At the ML-HSE06 + spin-orbit coupling level, Ga₀.₈₁₂₅Al₀.₁₈₇₅P/Al₀.₃₇₅Ga₀.₆₂₅As₀.₆₂₅P₀.₃₇₅ (substrate: GaAs(001)) shows an estimated E_g(Al₀.₁₈₇₅Ga₀.₈₁₂₅P) of 1.66 eV.

According to ML-r2SCAN+rVV10, BaCaMgBr₆ (space group P3̄1c, no. 163) has an effective mass of holes in the a–b plane of 5.8 m_0.

According to ML-r2SCAN+U shifted to the HSE06 gap, ZnFe₂O(BO₃)₂ (space group Cccm, no. 66) has a ν_d of 22.9.

According to ML-r2SCAN, CaPtAuZn (space group P3̄, no. 147) has an average interband ε₂ between 800 and 2500 nm of 39.9.

At the ML-r2SCAN level, Pd₄Ir₃Cu₂ (space group C2/m, no. 12) shows a Poisson's ratio σ of 0.333.

At the ML-r2SCAN level, Y6Ti2Al3Ge2Rh (space group P-1) shows an imaginary part of the interband dielectric function at 3 eV of 11.9.

At the ML-r2SCAN shifted to the HSE06 gap level, RbNa3Mo4O14 (space group Fm-3m) shows a RI at 589 nm of 2.01.

According to ML-r2SCAN, SrNi₂Si₃ (space group C2/m, no. 12) has a LSPR quality factor −ε′/ε″ (λ = 633 nm) of 0.12.